Rough figures, taken from calculations and perturbed at random.

The predicted separation work for MnTiO$_{3}$(10-14)/NdAlO$_{3}$(11-20), using approximate r2SCAN+rVV10, is about 2.10 J/m².
The migration barrier in all three dimensions obtained with approximate DFT (r2SCAN) for B migration by the interstitial mechanism in SrTiO3 (I4/mcm, tetragonal, charge +3) is about 1.65 eV.
The barrier height for electrons going from SnF$_{3}$ to YF$_{3}$ for the YF$_{3}$(010)/SnF$_{3}$(110) heterojunction, according to approximate r2SCAN+rVV10 with HSE06 band edges, is 3.34 eV.
For substitutional Al on Ge or Si sites at the Si/Si$_{0.75}$Ge$_{0.25}$(001) heterointerface (1.66 × 10¹⁴ atoms per square centimeter) (remark: the alloy is an ordered stand-in), the approximate hybrid DFT (HSE06) E$_{seg}$ (from bulk Si) is about -0.21 eV.
The table lists the approximate hybrid DFT (HSE06) binding energy E$_{b}$ ((V$_{Te}$–V$_{Zn}$) (q = -2) formed from V$_{Te}$ (q = 0) + V$_{Zn}$ (q = -2), > 0 is attractive) for a zinc–tellurium divacancy (VZn–VTe) in zinc telluride (ZnTe) (F-43m) (remark: v_Te can rearrange into a lower defect) as about 1.25 eV.
Entry for O_i at the Si$_{0.5}$Ge$_{0.5}$/Si(110) heterointerface (1.19 × 10¹⁴ atoms per square centimeter) (remark: the alloy is an ordered stand-in): approximate hybrid DFT (HSE06) E$_{seg}$ (from bulk Si) = about -0.3 eV.
Density functional theory with approximate DFT (r2SCAN) puts the migration barrier in all three dimensions for Cl migration by the vacancy mechanism in Sc2O3 (Ia-3, bixbyite, on O's site, paired with a vacancy of O, charge +1) (remark: At the lowest form or the saddle a carrier is only weakly bound, and spreads over much of the supercell) at 2.79 eV.
According to approximate HSE06+SOC, the barrier height for holes going from GaAs$_{0.1875}$Sb$_{0.8125}$ to Al$_{0.125}$Ga$_{0.875}$Sb for GaAs0.1875Sb0.8125/Al0.125Ga0.875Sb on InAs(110) equals about -0.1 eV.
Note on Fe substituting for Al or Ga at the Al$_{0.25}$Ga$_{0.75}$As/GaAs(001) interface (1.56 × 10¹⁴ atoms per square centimeter): E(dopant in Al$_{0.25}$Ga$_{0.75}$As) − E(dopant in GaAs) with approximate DFT (r2SCAN) is -0.10 eV.
Using approximate DFT (r2SCAN), we find that the unrelaxed work of separation for the HfSiO$_{4}$–largely disordered AlCu interface, with 4.5 O/nm² at the interface (remark: a learned potential made the glass) is about 2.92 J/m².
The entry for the In$_{0.25}$Ga$_{0.75}$As/GaAs(001) heterostructure with an interfacial As atom replaced by Bi (1.56 × 10¹⁴ atoms per square centimeter) records the approximate DFT (r2SCAN) impurity energy on the As sublattice in the fourth atomic plane of GaAs, referenced to the principal interfacial site as about 0.0 eV.
With the approximate DFT (r2SCAN) functional, the upper-bound migration barrier for 3D percolation for migration of the Mo interstitial in wurtzite aluminum nitride (P6$_{3}$mc, charge state +2, unpaired electrons: 2) works out to about 2.96 eV.
The approximate r2SCAN+rVV10 with HSE06 band edges functional places the barrier height for electrons going from CdBr$_{2}$ to Mg(OH)$_{2}$ for the 2D heterostructure Mg(OH)$_{2}$/CdBr$_{2}$ at 2.4 eV.
Method: approximate DFT (r2SCAN); property: energy of segregation per defect; structure: the Ru (10-11) GB with C_i at site 3 in a 2× cell; value: about -0.24 eV.
Here the diffusion activation energy Q for Mo migration by the vacancy mechanism in Ni (Fm-3m, fcc, on Ni's site, paired with a vacancy of Ni) is given by approximate DFT (r2SCAN) as about 2.82 eV.
[approximate DFT (r2SCAN)] The metastable (1-/2-) double acceptor level above the valence band for a pair made of a Ga vacancy and substitutional Cd on the Ga site (VGa–CdGa) in wurtzite gallium nitride (P6$_{3}$mc) (remark: Cd_Ga–v_Ga can rearrange into a lower defect) is 1.2 eV.
We report the approximate r2SCAN (VASP, relaxed) segregation energy relative to the bulk for Al for Si in plane 4 (site 8, with 4 Si as neighbours) at a contact of amorphous Ti0.50Si0.50 on Si, wide sample 7 as about -0.35 eV.
